Calculated results with some random noise added

approximate r2SCAN predicts that diffusion of interstitial Pd in wurtzite gallium nitride in P6₃mc, #186 (q=+2, unpaired electrons: 2) (remark: If the spin changes on the way, to 0 unpaired electrons, the barrier in r2SCAN could be as low as 0.41 eV; If the spin changes on the way, to 0 unpaired electrons, the barrier in HSE06 could be as low as 0.44 eV) has a migration barrier (within the (0 0 1) plane) of 0.96 eV.